{"compound": "amorphous Se0.58Si0.22Te0.2", "method": "ML-r²SCAN with HSE06's shift", "remark": "a learned potential made the glass; this method failed a lab check", "predicted E_Tauc [eV]": 1.35}
{"compound": "amorphous Si0.62B0.2P0.18O1.99", "method": "ML-r²SCAN with HSE06's shift", "remark": "a learned potential made the glass; this method failed a lab check", "predicted E_Tauc [eV]": 7.92}
{"compound": "amorphous S0.48Ge0.34Te0.18", "method": "ML-r²SCAN with HSE06's shift", "remark": "a learned potential made the glass; this method failed a lab check", "predicted E_Tauc [eV]": 1.23}
{"compound": "amorphous P0.84Al0.09Ge0.07", "method": "ML-r²SCAN with HSE06's shift", "remark": "a learned potential made the glass; this method failed a lab check", "predicted E_Tauc [eV]": 1.62}